Formula, Space group, Functional, Remark, Result
non-crystalline Ga33Te19S48, -, ML-r2SCAN+rVV10, a learned potential made the glass, energy of formation -0.49 eV atom⁻¹
ZnSb2, Pnma, ML-r²SCAN, -, bulk elastic modulus 43.9 GPa